Estimates, from a fitted model

For each compound: ML-estimated band gap [eV]; ML-estimated thermal conductivity k [W m⁻¹ K⁻¹]; ML-estimated formation enthalpy [eV atom⁻¹]; ML-estimated hardness [gigapascals]
Zn₃CaO₄: 3.5 6.7 -2.14 4.77
Na₂In₂SeO₃ [C2/c]: 2.7 3.02 -1.68 2.64
Bi₁.₉Sb₀.₁Te₃: 0.17 1.31 -0.16 0.97
RuSi₀.₂₅Ge₀.₇₅: 0.18 4.99 -0.43 9.6
NiS₁.₇Se₀.₃: 0.36 4.00 -0.42 6.7
Cs0.3Na0.7F: 10.2 2.01 -2.94 0.71
AlClS₄Sr₃: 4.2 1.16 -2.23 2.64
Sr₉Er₆S₁₅P₂Cl₁₂: 3.1 0.86 -2.31 2.26
KBiSb2S6: 1.5 0.70 -0.49 1.01
KHgAsO₃: 3.0 1.09 -1.33 1.69
Fe0.86Zn0.14Te: 0.61 1.95 -0.21 1.93
RbPbI₂.₂Br₀.₈: 2.0 0.251 -1.12 0.421
K₁.₉₄H₀.₀₆PbO₂: 2.5 1.14 -1.40 1.60
NaYO₁.₉₅S₀.₀₅: 6.0 5.4 -3.12 4.48
YIn₂BrO₄: 3.4 3.57 -2.42 4.28
In0.999S0.999B0.002: 1.9 3.64 -0.69 1.84